Surrogate-model predictions for known or invented materials (not simulated directly)

monolayer BiOI/1T-TaSe2
functional: ML-r²SCAN+rVV10 with HSE06 band edges
remark: this method failed a lab check
n-type barrier height: 0.20 eV

monolayer MoS2/V(110)
functional: ML-r²SCAN+rVV10 with HSE06 band edges
remark: this method failed a lab check
n-type barrier height: 0.90 eV

monolayer PbI2 on VSe2
functional: ML-r²SCAN+rVV10 with HSE06 band edges
remark: this method failed a lab check
n-type barrier height: 0.95 eV

monolayer WSi2N4/Ni(111)
functional: ML-r²SCAN+rVV10 with HSE06 band edges
remark: this method failed a lab check
n-type barrier height: 0.78 eV

monolayer PdS2/PdBi2
functional: ML-r²SCAN+rVV10 with HSE06 band edges
remark: this method failed a lab check
n-type barrier height: 0.40 eV

monolayer MoS2/Cu(100)
functional: ML-r²SCAN+rVV10 with HSE06 band edges
remark: this method failed a lab check
n-type barrier height: 0.57 eV

monolayer WSi2N4/VTe2
functional: ML-r²SCAN+rVV10 with HSE06 band edges
remark: this method failed a lab check
n-type barrier height: 1.78 eV

monolayer BiOCl/TiSe2
functional: ML-r²SCAN+rVV10 with HSE06 band edges
remark: this method failed a lab check
n-type barrier height: 0.79 eV